Calculated results with some random noise added

When Sn replacing a Hf atom in monoclinic HfO2 is calculated with approximate HSE06, the ε(+1/0) referenced to the valence band edge is -0.07 eV.
We ran approximate HSE06 on the Si_Hf-Si_Hf complex in HfZrO4 [Pc] (an ordered alloy) and found that its location of ε(+1/0) above the valence band edge is 1.3 eV.